A fitted model's guesses for possibly hypothetical materials:

- monoclinic Ca3Ge2As4 [P2_1/c, no. 14], point defect O_As, optimal growth conditions for forming the defect: ML-r²SCAN with HSE06 band edges (remark: further charges may be stable) formation energy (E_F = E_g/2) 1.79 eV